Estimated by a model fitted to DFT

Q: What does surrogate HSE06 give for a complex of a Ge atom occupying an Al site and Lu on the Al site in alpha-Al2O3 (R-3c) (remark: shallow levels aren't counted)?
A: The +1/-1 ionization level above the VBM is 5.56 eV.

Q: What does ML-estimated HSE06 give for a nearest-neighbor pair of a nitrogen atom at an interstitial site and a phosphorus atom occupying an oxygen site in rutile GeO2 (P42/mnm)?
A: The charge-neutral pair binding energy is 1.48 eV.

Task: estimate the ML-estimated HSE06 result for the Al_Si-Cl_C complex in 4H-SiC.
Answer: binding energy (positive if they attract) (between neutral defects) 3.68 eV

Q: What does ML-r2SCAN give for Br on the O site paired with a O vacancy carrying total charge +1 in HfO2 (Pca21) (polar orthorhombic)?
A: The migration energy is 2.94 eV.

Q: What does estimated HSE06 give for the first-neighbour pair formed by the W_Ga substitutional defect and one Ni atom in an interstitial position in beta-Ga2O3 (C2/m) (remark: shallow levels aren't counted)?
A: The +4/+3 level relative to the VBM is 1.68 eV.

Q: What does ML-r2SCAN give for Nb migration by the vacancy mechanism in InP (F-43m) (zinc-blende, on In's site, paired with a vacancy of In, charge -1)?
A: The long-range migration barrier is 1.77 eV.

Task: estimate the ML-HSE06 result for mobile interstitial Fe in charge state +1 in HfSiO4 (I41/amd) (zircon-type).
Answer: energy barrier for diffusion (excluding formation) 0.45 eV

Task: estimate the surrogate HSE06 result for the Cd_Si-P_Si complex in α-quartz SiO2.
Answer: binding energy in the neutral charge state 6.36 eV

Task: estimate the ML-estimated HSE06 result for vacancy-mediated Cu diffusion in Si (Fd-3m) (diamond-cubic, on Si's site, paired with a vacancy of Si, charge 0).
Answer: long-range migration barrier 1.12 eV

Task: estimate the ML-HSE06 result for Sb on Zr's site next to Ta on Zr's site in Hf0.5Zr0.5O2 in hafnia's polar orthorhombic form, with Hf and Zr in alternate (001) planes.
Answer: binding energy (positive if they attract) (Sb_Zr(-1) + Ta_Zr(0) → Sb_Zr–Ta_Zr(-1)) 0.14 eV

Task: estimate the ML-estimated HSE06 result for a vanadium interstitial complexed with magnesium on the gallium site in wurtzite GaN (P6₃mc) (remark: shallow levels aren't counted).
Answer: transition level above valence band (+1/0) 2.61 eV

Task: estimate the ML-estimated HSE06 result for a titanium vacancy beside phosphorus on the titanium site in tetragonal SrTiO3.
Answer: neutral complex dissociation energy 2.29 eV

Task: estimate the ML-predicted HSE06 result for Lu substituting for Mo paired with a missing S atom in bulk 2H-MoS2.
Answer: complex binding energy with E_F at the conduction band's bottom -0.23 eV

Task: estimate the ML-estimated HSE06 result for a single Ga atom replacing W in the first coordination shell of Hf substituting for W in 2H-WSe2 (P63/mmc).
Answer: energy gain upon Ga_W(-1) + Hf_W(-2) → Ga_W–Hf_W(-3) -0.56 eV

Q: What does ML-predicted HSE06 give for Nb on In's site next to Te on O's site in bixbyite In2O3 (remark: shallow levels aren't counted)?
A: The position of the +4/+2 level above the VBM is 0.76 eV.

Task: estimate the surrogate HSE06 result for a nearest-neighbor pair of a Na interstitial and an O_N substitution in wurtzite AlN.
Answer: Fermi-level-dependent binding energy at mid-gap -0.67 eV

Task: estimate the ML-HSE06 result for the I_C-O_i pair in C (Fd-3m).
Answer: complex binding energy with E_F at the conduction band's bottom 2.02 eV

Q: What does ML-predicted HSE06 give for Se occupying one O site and a single Mg atom replacing Zn on neighbouring sites in wurtzite ZnO (P63mc)?
A: The binding energy when E_F lies at mid-gap is -0.21 eV.

Task: estimate the estimated HSE06 result for a complex of tantalum replacing a boron atom and an extra, interstitial sodium atom in h-BN (P63/mmc).
Answer: binding energy (positive if they attract) (Ta_B(+2) + Na_i(+1) → Ta_B–Na_i(+3)) -0.97 eV

Q: What does estimated HSE06 give for Re on Ti's site next to W on Ti's site in rutile TiO2?
A: The binding energy (positive if they attract) (Re_Ti(+2) + W_Ti(+2) → Re_Ti–W_Ti(+4)) is -0.05 eV.

Task: estimate the ML-predicted HSE06 result for magnesium replacing a silicon atom next to an extra, interstitial germanium atom in zinc-blende SiGe (F-43m) (an ordered alloy).
Answer: binding energy (positive if they attract) (Mg_Si(-2) + Ge_i(+2) → Mg_Si–Ge_i(0)) 1.83 eV

Q: What does ML-predicted r2SCAN give for interstitial Sn carrying total charge +4 in rhombohedral YOF?
A: The migration enthalpy is 2.62 eV.

Task: estimate the estimated HSE06 result for Cl migration by the interstitial mechanism in Ge (Fd-3m) (diamond-cubic, charge -1).
Answer: kinetic barrier to long-range diffusion 1.15 eV

Task: estimate the ML-HSE06 result for the I-on-P substitution directly beside an interstitial N atom in 3C-GaP.
Answer: binding energy for all-neutral constituents 1.64 eV

Task: estimate the ML-predicted HSE06 result for phosphorus substituting for indium paired with an extra, interstitial fluorine atom in InGaZnO4 (P2/m) (an ordered alloy).
Answer: binding energy of the +1 complex 1.08 eV

Q: What does surrogate r2SCAN give for the -1 state of the As_O–V_O complex in MgO (rock-salt)?
A: The diffusion barrier is 4.78 eV.

Q: What does estimated r2SCAN give for Na_Be–V_Be pair in the -3 charge state in wurtzite BeO?
A: The kinetic barrier to long-range diffusion is 2.27 eV.

Q: What does surrogate HSE06 give for the interstitial Te atom carrying total charge -2 in WS2 (bulk 2H)?
A: The migration enthalpy is 1.3 eV.

Task: estimate the surrogate r2SCAN result for Ta(i) in the +4 charge state in hexagonal La2O3.
Answer: energy barrier for diffusion (excluding formation) 1.82 eV

Task: estimate the estimated r2SCAN result for As substituting O and migrating via a O vacancy, q = -1 in SnO (tetragonal).
Answer: migration energy 2.16 eV

Q: What does ML-predicted HSE06 give for the Co_i defect and substitutional Sb on the Ga site side by side in cubic GaAs (remark: shallow levels aren't counted)?
A: The ε(+2/+1) referenced to the valence band edge is 1.07 eV.